Values estimated by a neural network for real and hypothetical materials (not simulated directly)

compound	functional	remark	static k value
tantalum silicon oxide glass (Si/(Ta+Si) = 0.36)	ML-r2SCAN	a learned potential made the glass	11.1
amorphous Si63P20Ca17 oxide	ML-r2SCAN	a learned potential made the glass	5.23
Hf-Ti-O glass (cation ratio Hf:Ti = 75:25)	ML-r2SCAN	a learned potential made the glass	21.3
Y-La-O glass (cation ratio Y:La = 66:34)	ML-r2SCAN	a learned potential made the glass	20.8
hafnium silicon lanthanum oxide glass (Si/(Hf+Si+La) = 0.28, La/(Hf+Si+La) = 0.05)	ML-r2SCAN	a learned potential made the glass	13.9
hafnium phosphorus oxide glass (Hf<sub>0.81</sub>P<sub>0.19</sub>O<sub>2.095</sub>)	ML-r2SCAN	a learned potential made the glass	14.6
tin indium aluminum silicon oxide glass (In/(Sn+In+Al+Si) = 0.3, Al/(Sn+In+Al+Si) = 0.24, Si/(Sn+In+Al+Si) = 0.12)	ML-r2SCAN	a learned potential made the glass	12.3
amorphous Si82H18 at 2.191 g/cm³	ML-r2SCAN	a learned potential made the glass	14.4
HfSiAlON glass (24.7 at.% Hf, 8.6 at.% Si, 5.9 at.% Al, 31 at.% O and 29.8 at.% N)	ML-r2SCAN	a learned potential made the glass	18.0
amorphous Zn63Sr37 oxynitride with 20% N	ML-r2SCAN	a learned potential made the glass	13.9
Te-Si-Sb glass (21 at.% Si and 8 at.% Sb, balance Te)	ML-r2SCAN	a learned potential made the glass	16.9
lanthanum niobium titanium oxide glass (Nb/(La+Nb+Ti) = 0.21, Ti/(La+Nb+Ti) = 0.19)	ML-r2SCAN	a learned potential made the glass	24.1